Surrogate-model predictions

MgO, Hf incorporated on the Mg sublattice adjacent to Ba incorporated on the Mg sublattice | ML-estimated HSE (remark: shallow levels aren't counted) | transition level above valence band (+1/0) 5.67 eV
CoSi2 in Fm-3m, As migration by the vacancy mechanism, fluorite-type, on Si's site, paired with a vacancy of Si | estimated r²SCAN | migration barrier 1.98 eV
ordered Hf0.5Zr0.5O2 in #7, P incorporated on the Hf sublattice adjacent to Na incorporated on the Hf sublattice, ordered alloy | ML-estimated HSE | binding energy (positive if they attract) (Fermi level at the host's own trapped hole's level) 0.7 eV
GaN, C incorporated on the Ga sublattice adjacent to Ba incorporated on the Ga sublattice | ML-HSE | binding energy (positive if they attract) (between neutral defects) 3.8 eV
zircon-type HfSiO4, interstitial N atom adjacent to Mg incorporated on the Hf sublattice | ML-predicted HSE | binding energy (positive if they attract) (Mg_Hf(-2) + N_i(+1) → Mg_Hf–N_i(-1)) 1.8 eV
wurtzite ZnO in P63mc, Cu on Zn's site next to Ti on Zn's site | ML-estimated HSE | binding energy (positive if they attract) (Cu_Zn(0) + Ti_Zn(+2) → Cu_Zn–Ti_Zn(+2)) 0.16 eV
bixbyite In2O3 in Ia-3, Mg on In's site next to interstitial Cr | surrogate HSE (remark: shallow levels aren't counted) | transition level above valence band (+2/+1) 1.84 eV
ferroelectric orthorhombic HfO2, interstitial C atom adjacent to Cu incorporated on the Hf sublattice | ML-estimated HSE (remark: shallow levels aren't counted) | transition level above valence band (+1/-1) 3.8 eV
4H-SiC in P63mc, vanadium (V, which isn't a vacancy) on C's site next to a vacancy of C | surrogate HSE | binding energy (positive if they attract) (vanadium_C(+1) + v_C(+1) → vanadium_C–v_C(+2)) 1.16 eV
β-Si3N4, interstitial O atom adjacent to Al incorporated on the Si sublattice | ML-HSE (remark: shallow levels aren't counted) | transition level above valence band (0/-1) 0.95 eV
GaAs in F-43m, C migration by the interstitial mechanism, zinc-blende, charge -2 | ML-HSE | migration barrier 1.1 eV
CdTe, Co diffusing interstitially, +2 charge state | ML-HSE | migration barrier 0.52 eV
alpha-Al2O3, interstitial Ni atom adjacent to Be incorporated on the Al sublattice | ML-predicted HSE (remark: shallow levels aren't counted) | transition level above valence band (+1/0) 3.55 eV
Ge, substitutional Sb adjacent to substitutional C | estimated HSE (remark: shallow levels aren't counted) | transition level above valence band (0/-1) 0.67 eV
diamond cubic Si in Fd-3m, Pt on Si's site next to interstitial vanadium (V, which isn't a vacancy) | ML-estimated HSE | binding energy (positive if they attract) (Pt_Si(0) + vanadium_i(+1) → Pt_Si–vanadium_i(+1)) 1.24 eV
AlN in P63mc, Mn migration by the vacancy mechanism, wurtzite, on Al's site, paired with a vacancy of Al, charge +1 | ML-estimated r²SCAN | migration barrier 2.99 eV
zincblende ZnS, S-on-Zn antisite adjacent to Cu incorporated on the Zn sublattice | estimated HSE (remark: shallow levels aren't counted) | transition level above valence band (-2/-3) 2.9 eV
monoclinic ZrO2 in #14, W incorporated on the Zr sublattice adjacent to C incorporated on the O sublattice | estimated HSE (remark: shallow levels aren't counted) | transition level above valence band (+8/+6) 1.77 eV
anatase TiO2, interstitial Mn atom adjacent to an interstitial Cu atom | ML-estimated HSE (remark: shallow levels aren't counted) | transition level above valence band (+3/+2) 2.63 eV
alpha-quartz SiO2 in P3221, Sc on Si's site next to interstitial K | surrogate HSE | binding energy (positive if they attract) (Sc_Si(-1) + K_i(-1) → Sc_Si–K_i(-2)) -0.11 eV
rhombohedral YOF in #166, Ru diffusing interstitially, +2 charge state | estimated HSE | migration barrier 2.19 eV
tetragonal rutile SnO2, interstitial Cu atom adjacent to Mg incorporated on the Sn sublattice | ML-estimated HSE (remark: shallow levels aren't counted) | transition level above valence band (+2/+1) 0.01 eV
bixbyite Y2O3 in #206, vacancy-assisted diffusion of substitutional Cl on O sites, +1 charge state | surrogate r²SCAN | migration barrier 2.67 eV
monoclinic Ga2O3, Hf incorporated on the Ga sublattice adjacent to Ba incorporated on the Ga sublattice | ML-HSE | binding energy (positive if they attract) (Fermi level at the host's own trapped hole's level) -0.45 eV